These calculated values have been blurred a little, so none is exact.

[approximate HSE] The E_b for Fermi level at the host's own trapped hole's level (positive = bound) for the Si-H pair (Si_Zr–Hᵢ) in monoclinic O₂Zr (P2₁/c, no. 14) is 0.19 eV.
In the case of Si on Hf's site next to a vacancy of O in monoclinic HfO2 (P21/c) (remark: some electrons of Si_Hf(-2) may be the host's own), the E_b for (Si_Hf-Va_O)′′ formed from Si_Hf′′ + Va_O× (positive = bound) from approximate HSE is 0.60 eV.
Within approximate HSE, the E_b for (N_B-Va_B)′′′ formed from N_B× + Va_B′′′ (positive = bound) for the N-vacancy pair (NB–VB) in h-BN (P6₃/mmc, no. 194) (remark: the host may rearrange around N_B–v_B(-3); N_B–v_B(-3) may not be converged; v_B(-3) may not be converged; v_B can rearrange into a lower defect) comes to about 0.8 eV.
The approximate r²SCAN number for the E_b for (Cl_C-Ga_Si)′ formed from Cl_C× + Ga_Si′ (positive = bound) of the Cl-Ga pair (ClC–GaSi) in 4H-CSi (P6₃mc, no. 186) is 1.01 eV.
